Calculated results with some random noise added

approximate HSE06 predicts that the C_N-Fe_Ga pair in wurtzite GaN (remark: C_N–Fe_Ga(+3) has rearranged away from the named sites) has a location of ε(+3/0) above the valence band edge of 0.51 eV.
approximate HSE06 gives Sn on Si's site next to interstitial C in diamond cubic Si a E(0/-1) − E_VBM of 1.06 eV.
approximate HSE06 predicts that Ti replacing a Hf atom in ferroelectric orthorhombic HfO2 (remark: the host may rearrange around Ti_Hf(+2)) has a +2/+1 ionization level above the VBM of 0.28 eV.
approximate HSE06 gives Ge on Al's site next to Si on Al's site in corundum (Al2O3) a thermodynamic charge transition level (+2/0) from the valence band of 5.12 eV.
approximate HSE06 gives C in place of one Si atom paired with a vacancy on the Si site in 4H-SiC in P63mc (remark: C_Si–v_Si can rearrange into a lower defect) a ε(-2/-3) above the valence band maximum of 2.87 eV.
approximate HSE06 predicts that the Hf-on-Zr substitution paired with Sc occupying one Zr site at nearest-neighbour distance in monoclinic ZrO2 has a transition level above valence band (+2/0) of 0.24 eV.